{"formula": "TiSiOF6", "sg": "R3m, no. 160", "xc": "ML-r2SCAN+rVV10", "effective mass (holes) [mₑ]": 10}
{"formula": "Ti2Ir2InSb", "sg": "I-42d, no. 122", "xc": "ML-r²SCAN", "effective mass (holes) [mₑ]": 1.2}
{"formula": "Mo4W2Se9O3", "sg": "P1, no. 1", "xc": "ML-r2SCAN+rVV10", "effective mass (holes) [mₑ]": 1.3}
{"formula": "K5AuAs2", "sg": "R-3m, no. 166", "xc": "ML-r2SCAN+rVV10", "effective mass (holes) [mₑ]": 2.9}
{"formula": "BiZn32Ta15O72", "sg": "P3", "xc": "ML-r²SCAN", "effective mass (holes) [mₑ]": 6}
{"formula": "Cs3FeH7", "sg": "Fmm2, no. 42", "xc": "ML-r²SCAN", "effective mass (holes) [mₑ]": 24}
{"formula": "K2Ni2TeO6", "sg": "C2/m, no. 12", "xc": "ML-r2SCAN+U", "effective mass (holes) [mₑ]": 12}
{"formula": "HgYCuO3", "sg": "P-1", "xc": "ML-r²SCAN", "effective mass (holes) [mₑ]": 3.0}
{"formula": "TlHg3P2Cl3", "sg": "Pbcm, no. 57", "xc": "ML-r2SCAN+rVV10", "effective mass (holes) [mₑ]": 0.8}
{"formula": "CaLuAgTe3", "sg": "Pnma, no. 62", "xc": "ML-r2SCAN+rVV10", "effective mass (holes) [mₑ]": 0.5}
{"formula": "YScTe3", "sg": "R3c, no. 161", "xc": "ML-r2SCAN+rVV10", "effective mass (holes) [mₑ]": 0.4}
{"formula": "LiN3O4·2H2O", "sg": "C2/c, no. 15", "xc": "ML-r2SCAN+rVV10", "effective mass (holes) [mₑ]": 14}